Estimated by a model fitted to DFT

The Sc<sub>Si</sub>–Ge<sub>C</sub> pair in 4H-carborundum (space group No. 186) was studied in ML-predicted HSE06 (remark: shallow levels aren't counted), where its (0/+) thermodynamic transition level above the valence band edge equals 0.66 eV.
Within estimated HSE06, the Nb<sub>Hf</sub>–Fe<sub>Hf</sub> pair in monoclinic hafnium(IV) oxide is found to have a binding energy E<sub>b</sub> (Fe<sub>Hf</sub>′′ + Nb<sub>Hf</sub><sup>•</sup> → (Fe<sub>Hf</sub>-Nb<sub>Hf</sub>)′, positive if bound) of 0.68 eV.